amorphous SiO2/HfO2 stack with an oxide layer whose cations are 50% boron and 50% ytterbium
functional: ML-DFT (r2SCAN)
remark: a learned potential made the glass; this method failed a lab check; the HfO2 is largely crystalline
threshold voltage shift: -0.196 V